Surrogate-model predictions for known or invented materials (not first-principles results)

Calculations on Eu2MgAl5AsSe9 (space group P1) (at 300 K) with ML-r2SCAN+rVV10 yield an isotopically pure lattice thermal conductivity of 1.36 W/(m K).
Calculations on NdRbTe₂ (space group No. 166) (at a temperature of 300 K) with ML-r2SCAN+rVV10 yield an isotopically pure lattice thermal conductivity of 2.56 W/(m K).
With ML-r2SCAN+rVV10, we obtain for ThCe₃CaBa₃N₈ (space group No. 166) (temperature: 300) a mean lattice thermal conductivity with one isotope of each element at 300 K by the Boltzmann equation in r2SCAN of 3.12 W/(m K).
With ML-r²SCAN, we obtain for Sr₂N₂S (space group No. 131) (at a temperature of 300 K) an isotopically pure lattice thermal conductivity of 3.18 W/(m K).
With ML-r2SCAN+rVV10, we obtain for Bi₃Sb₃Se₆S₂O (space group No. 160) (at a temperature of 300 K) an isotopically pure lattice thermal conductivity of 1.20 W/(m K).
With ML-r²SCAN, we obtain for SrTb2Te4 (space group Pnma) (at 300 K) an isotopically pure lattice thermal conductivity of 1.18 W/(m K).
Calculations on Nb₂O₅ (niobia) (space group No. 62) (at a temperature of 300 K) with ML-r²SCAN yield an isotopically pure lattice thermal conductivity of 4.9 W/(m K).
With ML-r²SCAN, we obtain for SrPaF6 (space group Fm-3m) (at 300 K) an isotopically pure lattice thermal conductivity of 2.13 W/(m K).
With ML-r2SCAN+rVV10, we obtain for Cu2MgSnS4 (space group Pmn21) a mean lattice thermal conductivity with one isotope of each element at 300 K by the Boltzmann equation in r2SCAN of 5.5 W/(m K).
Calculations on AgCuCdGeSe4 (space group I-4) with ML-r²SCAN yield a mean lattice thermal conductivity with one isotope of each element at 300 K by the Boltzmann equation in r2SCAN of 1.28 W/(m K).
With ML-r²SCAN, we obtain for ordered K₀.₅Rb₀.₅FeBi (space group No. 20) a mean lattice thermal conductivity with one isotope of each element at 300 K by the Boltzmann equation in r2SCAN of 0.74 W/(m K).
Calculations on spinel magnesium indium selenide (at a temperature of 300 K) with ML-r²SCAN yield an isotopically pure lattice thermal conductivity of 3.7 W/(m K).
Calculations on NiPS₃ (nickel hexathiohypodiphosphate) (space group No. 148) (at a temperature of 300 K) with ML-r2SCAN+rVV10 yield an isotopically pure lattice thermal conductivity of 9.4 W/(m K).
Calculations on Bi₂ZnAg₂Se₅ (space group No. 20) (temperature: 300) with ML-r²SCAN yield a mean lattice thermal conductivity with one isotope of each element at 300 K by the Boltzmann equation in r2SCAN of 0.40 W/(m K).
Calculations on GeSi2As4 (space group P6122) with ML-r2SCAN+rVV10 yield a mean lattice thermal conductivity with one isotope of each element at 300 K by the Boltzmann equation in r2SCAN of 13.9 W/(m K).
Calculations on Ba5Hf4Th6Np5N25 (space group P1) (temperature: 300) with ML-r²SCAN yield a mean lattice thermal conductivity with one isotope of each element at 300 K by the Boltzmann equation in r2SCAN of 3.04 W/(m K).